Machine-learning estimates for real and hypothetical materials (not simulated directly).

triclinic Cd3Zn2MgBa6S12 [P-1] | ML-HSE06, on the structure from r2SCAN+rVV10 | electronic permittivity in HSE06 5.0
amorphous Al0.62Ta0.28La0.1Ox | an ML model of a learned potential | density 5.1 g/cm³
triclinic Mo6CuNb5Ti4 [P1] | ML-r2SCAN meta-GGA | shear modulus 48 GPa
TlBiS2(01-12) [R-3m]/Nd2S3(101) [Pnma] | ML-r2SCAN+rVV10 with HSE06 band edges (remark: 4f levels left out) | valence offset (film less substrate) 0.5 eV
tetragonal Ag2La4O [I4/mmm], (101) surface plane | ML-r2SCAN meta-GGA | work function 2.7 eV
amorphous Te0.37Sb0.36Ge0.27 | ML-r2SCAN+rVV10 (remark: a learned potential made the glass) | Young's modulus 29 GPa
amorphous La48Sb30Al22 oxide | an ML model of a learned potential | density 5.1 g/cm³
CsNbBr2F4 [P42/mcm] | ML-r2SCAN meta-GGA | mean electron effective mass 20 m_e
Cu2V2O7 [Cmcm] | ML-HSE06 hybrid DFT | predicted band gap 3.4 eV
monoclinic AlSrGeN3 [P2_1], (12-1) surface plane, from the bulk band edges | ML-HSE06 hybrid DFT | ionization energy 5.2 eV
orthorhombic In3PdSr [Pnma], (001) surface plane | an ML model of the study of adsorption in HSE06 (starting from r2SCAN's structures) | adsorption energy of H by HSE06 -0.1 eV
MgAu2GeS4 [P-42c] | ML-r2SCAN meta-GGA | mean lattice thermal conductivity with one isotope of each element at 300 K by the Boltzmann equation in r2SCAN 1.8 W/(m K)
triclinic C3H4NaN7O [P-1], at 300 K | ML-r2SCAN+rVV10 | isotopically pure lattice thermal conductivity 2.3 W/(m K)
Sb3Ru on amorphous Al2O3 with 7 O/nm² between them | ML-r2SCAN meta-GGA (remark: a learned potential made the glass) | unrelaxed work of separation 1.7 J/m²
antimonene monolayer supported on NbN(100) | ML-r2SCAN+rVV10 | unrelaxed work of separation 1.4 J/m²
triclinic Ga3Tl3TeSe5Cl6 [P1] | ML-HSE06 hybrid DFT | predicted band gap 2.7 eV
orthorhombic AuNb [Pmmn] | ML-r2SCAN meta-GGA | predicted band gap 0.0 eV
Y16Ir15SbO48 [P-1], (010) surface | ML-r2SCAN+U | surface energy 1.7 J/m2
β-AlGaO3–β-Ga2O3 heterointerface (substrate: β-Al1.5In0.5O3(001)) | an ML model of a dielectric-dependent hybrid + spin-orbit coupling (remark: this method failed a lab check) | hole barrier from the first layer into the second -0.1 eV
monoclinic CuRbTe2S2 [P2/c] | ML-r2SCAN+rVV10 | bulk modulus 21 GPa
amorphous Sn6Te89Se5 | ML-r2SCAN+rVV10 (remark: a learned potential made the glass) | formation energy 0.1 eV/atom
amorphous Si73Y27 oxynitride with 9% N | ML-HSE06 hybrid DFT (remark: a learned potential made the glass) | predicted gap with tail states 5.1 eV
rhombohedral AlLiF6 [R-3], (0001) surface plane, from the bulk band edges | ML-r2SCAN meta-GGA | ionization energy 10.8 eV
orthorhombic Al3AgAs2Se2 [Fmm2] | ML-r2SCAN+rVV10 | shear modulus 28 GPa
Ni(111) on Si2N2O(010) (sinoite structure) | ML-r2SCAN+rVV10 with HSE06 band edges | electron barrier 4.3 eV
amorphous Hf0.74Si0.18W0.08Ox | ML-r2SCAN meta-GGA (remark: a learned potential made the glass) | static dielectric constant 14
Ba3Sc2O5S [P4/mmm] | ML-r2SCAN meta-GGA | mean electron effective mass 0.7 m_e
rhombohedral Cd6Eu2Sb3AsCl20 [R3m] | ML-HSE06 hybrid DFT | predicted band gap 1.7 eV
rhombohedral Sr2TlKBr6 [R3] | ML-r2SCAN+rVV10 | predicted band gap 4.5 eV
Er2Au2In [P4/mbm] | ML-r2SCAN meta-GGA (remark: 4f levels left out) | predicted band gap 0.0 eV
Mo2MnOs2 [P4/mbm] | ML-DFT (PBEsol) | phonon-limited resistivity at 300 K 51 μΩ cm
SrBi2Ta2O9(100) [Cmc2_1]/CaZrO3(010) [Pnma] | ML-r2SCAN+rVV10 with HSE06 band edges | valence offset (film less substrate) 0.4 eV